Surrogate-model predictions

According to surrogate HSE06, an O atom at an interstitial site beside a Cr atom at an interstitial site in diamond cubic Si (remark: shallow levels aren't counted) has a ε(+1/0) referenced to the valence band edge of 1.13 eV.
According to ML-estimated HSE06, a Cr_i interstitial beside a P_Sn substitution in alpha-SnO has an energy released by the reaction P_Sn(-1) + Cr_i(+2) → P_Sn–Cr_i(+1) of 1.7 eV.
According to ML-HSE06, Nb on Ti's site next to Se on O's site in anatase TiO2 has a pair binding energy at total charge +7 of -0.56 eV.
At the ML-estimated HSE06 level, Be at a site normally held by Si as a nearest neighbour of one O atom in an interstitial position in beta-Si3N4 (remark: shallow levels aren't counted) shows a transition level above valence band (-1/-2) of 1.97 eV.
According to ML-estimated HSE06, Ag on the Hf site next to an O interstitial in HfZrO4 (space group Pc) (an ordered alloy) has a binding energy of the 0 complex of 1.43 eV.
According to ML-HSE06, Re occupying one Zn site and substitutional Si on the Zn site on neighbouring sites in sphalerite (ZnS) has a binding energy (positive if they attract) (between neutral defects) of 0.56 eV.
According to ML-estimated HSE06, an extra Li atom between lattice sites next to As occupying one Ga site in cubic GaAs has an energy lowering upon pairing, As_Ga(+2) + Li_i(+1) → As_Ga–Li_i(+3) of -0.71 eV.
At the ML-estimated HSE06 level, Y on Hf's site next to interstitial O in monoclinic HfO2 shows an energy released by the reaction Y_Hf(-1) + O_i(+1) → Y_Hf–O_i(0) of 0.64 eV.
According to surrogate HSE06, the Ni interstitial directly beside Si occupying one Ge site in Ge-I has a binding energy (attraction positive) for Si_Ge(0) + Ni_i(0) → Si_Ge–Ni_i(0) of 0.1 eV.
At the ML-predicted HSE06 level, the Sn_Zr substitutional defect in the first coordination shell of Ge at a site normally held by Si in ZrSiO4 (space group I41/amd) shows a pair binding energy (Ge_Si(0) + Sn_Zr(-2) → Ge_Si–Sn_Zr(-2)) of 0.14 eV.
According to ML-predicted HSE, a pair made of an interstitial F atom and an interstitial vanadium atom in β-gallia (remark: shallow levels aren't counted) has a transition level ε(+/0) measured from the VBM of 3.58 eV.
According to estimated HSE06, the 1NN complex of a vacancy on the S sublattice with an extra Co atom between lattice sites in bulk 2H-MoS2 has a neutral-state association energy of 1.65 eV.
At the surrogate HSE06 level, the In_Hf-Ni_Hf complex in hafnon (HfSiO4) (remark: shallow levels aren't counted) shows a depth of the +1/0 level below the CBM of 6.92 eV.
At the ML-predicted HSE06 level, interstitial Be next to interstitial F in 3C-SiC (space group F-43m) shows a binding energy (positive if they attract) (Be_i(+2) + F_i(-1) → Be_i–F_i(+1)) of 1.81 eV.
According to ML-estimated HSE06, a single Se atom replacing O in the first coordination shell of the S-on-O substitution in wurtzite BeO has a pair binding energy at total charge +1 of 0.68 eV.
According to surrogate r2SCAN, the Sb_Mg-V_Mg pair [+1] in MgO (rock-salt) has a diffusion barrier of 3.35 eV.